{"compound": "monoclinic Li2Te3Th", "space_group": "#12", "system": "pair of Th_Te and Te_Th antisite defects, charge: 0", "method": "ML-r2SCAN+rVV10", "energy required to interchange two atoms on nearby lattice sites [eV]": 6.28}